Surrogate-model predictions

crystal; space group; case; functional; remark; (2+/1+) double donor level above the valence band [eV]
HfO2; Pca21; Ag on Hf's site next to interstitial Be; ML-DFT-HSE06; shallow levels aren't counted; 0.45